Predictions of a model fitted to DFT for known or invented materials (not simulated directly)

Formula & Space group & System & Functional & Result \\
\hline
orthorhombic Ca2 Ga1 Sb1 Te5 & No. 36 & - & ML-r2SCAN+rVV10 shifted to the HSE06 gap & optical absorption edge at 10 μm⁻¹ (direct transitions only) 1.85 eV \\
Sr3Cd2Cu2As4 & P-1 & - & ML-r2SCAN+rVV10 shifted to the HSE06 gap & refractive index at a wavelength of 589 nm 4.07 \\
orthorhombic Be1 O3 Zr1 (001) surface & No. 62 & from the bulk band edges & ML-HSE06 & CBM depth below vacuum 2.14 eV \\
CoRuZnSn & Pmmm & - & ML-r2SCAN & Fermi-level spin polarization magnitude 0.0 % \\